These calculated values have been blurred a little, so none is exact

The Ti_Zr-V_Zr complex in monoclinic ZrO2 [P21/c] was studied in approximate HSE06 (remark: the host may rearrange around Ti_Zr–v_Zr(0); the host may rearrange around Ti_Zr–v_Zr(-2); Ti_Zr–v_Zr can rearrange into a lower defect), where its 0/-2 level below the conduction band minimum equals 3.24 eV.
Within approximate r2SCAN, the interstitial Pd atom with charge +2 in fluorite CaF2 (unpaired electrons: 2) (remark: r2SCAN's barrier changed by -0.37 eV from the smaller supercell to the larger, so it may not be converged in the cell's size) is found to have a migration barrier (in all three dimensions) of 2.5 eV.
N on O's site next to P on Si's site in hafnon (HfSiO4) was studied in approximate HSE06, where its binding energy with pair and constituents neutral equals 5.35 eV.
Within approximate HSE06, substitutional La on the Hf site immediately neighbouring Mg substituting for Hf in HfZrO4 [Pc] (an ordered alloy) (remark: the host may rearrange around Mg_Hf(0)) is found to have a binding energy of the neutral pair of 1.28 eV.
Ag on the Zn sublattice immediately neighbouring H at an interstitial site in zinc-blende ZnS was studied in approximate HSE06, where its binding energy (positive if they attract) (Fermi level at the valence band's top) equals 0.5 eV.
P on the Si site beside Ga replacing a Si atom in diamond cubic Si was studied in approximate HSE06, where its binding energy in the neutral charge state equals 1.54 eV.
Within approximate r2SCAN, Zn_i(+2) in MoS2 [P63/mmc] (bulk 2H) is found to have a migration enthalpy (within the (0 0 1) plane) of 0.63 eV.
Within approximate HSE06, the Ge_Si-V_Si pair in α-quartz SiO2 (remark: Ge_Si–v_Si(-1) may not be converged; Ge_Si–v_Si can rearrange into a lower defect) is found to have a charge transition level (0/-1) below the conduction band minimum of 4.46 eV.